Machine-learning estimates for materials that may not exist (not calculations)

formula	space group	case	theory	remark	result
interface between Ta₃Sn and CdZnTe₂ (001)	-	-	ML-DFT-r2SCAN	-	interface energy 0.92 J/m²
PbNi₄Ta	F4̄3m, no. 216	(100) surface	ML-DFT-r2SCAN	-	adsorption energy of H2O by r2SCAN -0.74 eV
TiPdBi₂O₆	C2, no. 5	titanium-on-palladium antisite, in the growth that favours it most	ML-r²SCAN with HSE06 band edges	further charges may be stable	formation energy with Fermi level in mid gap 1.46 eV
ordered Mg₀.₂₅Cd₀.₇₅S	P4̄3m, no. 215	-	ML-DFT-HSE06	-	electronic permittivity 4.77